Approximate values from a learned model for real and hypothetical materials (not first-principles results).

ML-r2SCAN run on a-SiO2/a-HfO2 interface with TbO_x interlayer (remark: a learned potential made the glass; this method failed a lab check; the HfO2 is largely crystalline) finished: threshold voltage shift = -0.41 V
ML-r2SCAN run on a-SiO2/a-HfO2 (oxide layer: 75% Pm + 25% Rb) (remark: a learned potential made the glass; this method failed a lab check; the HfO2 is largely crystalline) finished: threshold voltage shift = -0.93 V